# Neural-network predictions (not first-principles results)

Compound & Space group & Functional & Shear modulus [GPa] \\
\hline
strontium magnesium copper antimonide (SrMgCuSb$_{2}$) & P4/nmm & ML-r²SCAN & 23.2 \\
intermetallic ScMgAgIn & F-43m & ML-r²SCAN & 33.1 \\
titanium iridium oxide (TiIr$_{2}$O$_{6}$) & Pnnm & ML-r²SCAN & 97 \\
Pb3CdRu4O14 & Pmna & ML-r²SCAN & 85 \\